ML-r2SCAN meta-GGA gives the (111) surface of WGe3 (Pm-3m) an adsorption energy of H by r2SCAN of -0.29 eV.

ML-r2SCAN meta-GGA predicts that SrRhPdY2 (P4/nmm) has a plasma frequency of 3.14 eV.

ML-r2SCAN meta-GGA predicts that the (11-26) surface of NiPd3As8 (No. 148) has a surface energy of 1.04 J/m².

ML-r2SCAN+rVV10 gives the (10-17) surface of As2Se2S (No. 166) (from the bulk band edges) an ionization potential of 5.21 eV.

ML-r2SCAN+rVV10 with HSE06 band edges gives Bi(01-12)/1L-MoSe2 (remark: this method failed a lab check) an electron barrier of 0.55 eV.

ML-r2SCAN meta-GGA gives Y3AgSnS7 (No. 173) a formation energy of -1.61 eV per atom.

ML-r2SCAN+rVV10 gives Re(0001)/1L-MoS2 a unrelaxed work of separation of 1.61 J/m².

ML-r2SCAN meta-GGA gives the Ag host with Na solute at T = 900 K a free energy of segregation to grain boundaries of -0.23 eV.

ML-r2SCAN+rVV10 gives PaCl5 (No. 15) a hole mass of 3.8 m_e.

ML-HSE06 hybrid DFT gives Zn24P15O60(AsO4) (No. 8) an estimated band gap of 5.00 eV.

ML-r2SCAN meta-GGA predicts that the (001) surface of BaBiBTe4 (P-1) has a surface energy of 0.12 J/m².

ML-r2SCAN meta-GGA gives a film of Re3V on SiO2 (remark: a learned potential made the glass) a unrelaxed work of separation of 1.83 J/m².

ML-r2SCAN+rVV10 with HSE06 band edges gives Ir(110)/1L-HfS2 (remark: this method failed a lab check) an electron barrier of 0.60 eV.

ML-r2SCAN meta-GGA predicts that Zr5Ti13Fe3Ni9 (No. 143) has a formation energy of -0.28 eV per atom.

ML-r2SCAN+rVV10 with HSE06 band edges predicts that the tetragonal MgF2(110)/cubic Mg3NF3(100) interface has a valence offset (film less substrate) of -4.20 eV.

ML-r2SCAN meta-GGA predicts that In10GaCu15Au2 (Cmmm) has a plasma frequency of 6.22 eV.